Approximate values from a learned model for materials that may not exist:

Crystal	Space group	Case	Functional	Remark	Result
crystalline ReRu gate on amorphous HfO2	-	-	ML-r2SCAN	a learned potential made the glass; this method failed a lab check	eWF 4.43 eV
C2/m ZnV2O6(10-1) on P-4m2 CdZnTe2(001) [zincblende (100)], fit 2	-	-	ML-r2SCAN+rVV10	this method failed a lab check	work of separation 0.34 J/m²
Pt(100)/CuSbS2(001)	-	-	ML-r2SCAN+rVV10 with HSE06 band edges	this method failed a lab check	E_c − E_F at the interface 0.74 eV
Ru2Pd3Sn2	#160	-	ML-r2SCAN	-	bulk modulus 180 GPa
MgCd3Se4	P-43m	H on Se's site, in the growth that favours it most	ML-r2SCAN+rVV10 with HSE06 band edges	further charges may be stable	ΔH_f (E_F = E_VBM + E_g/2) 1.61 eV
CuAl2(110) deposited on SnCr2(010) [Fddd]	-	-	ML-r2SCAN+rVV10	this method failed a lab check	work of separation 2.51 J/m²
Zn2SnSiAs4	I-4	Cu on Si's site, in the growth that favours it most	ML-r2SCAN with HSE06 band edges	further charges may be stable	ΔH_f (E_F = E_VBM + E_g/2) 1.12 eV
InSbS4	#6	-	ML-r2SCAN+rVV10	-	estimated energy gap 0.68 eV
BiLu3O6	#11	(30-1) facet	an ML model of the study of adsorption in HSE06+D4 (starting from r2SCAN's structures)	-	HSE06+D4 adsorption energy of fluorine 0.31 eV
BaSrPH	#14	(110) facet	ML-r2SCAN+rVV10	-	ionization potential (IP) 3.25 eV
GdAlO3(100)/CuSbS2(001) heterostructure	-	-	ML-r2SCAN+rVV10 with HSE06 band edges	4f levels left out	VBO (GdAlO3 relative to CuSbS2) -2.37 eV
Li2SnTeS2	#44	-	ML-r2SCAN and r2SCAN+rVV10	-	low-frequency dielectric constant 8.4
ClTeBr	Pnma	(102) surface	ML-r2SCAN+rVV10	-	surface formation energy 0.17 J/m²
Ba4Li5Ca6Y5Se20	#160	(10-17) facet	ML-r2SCAN	-	ionization potential (IP) 4.86 eV
bilayer of Hg3Tl2S6	-	-	ML-r2SCAN+rVV10	this method failed a lab check	work of separation 0.435 J/m²
Cu2InGaS4	#82	Si_Ga defect	ML-HSE06	further charges may be stable	charge-state transition level (0/+) referenced to the VBM 1.67 eV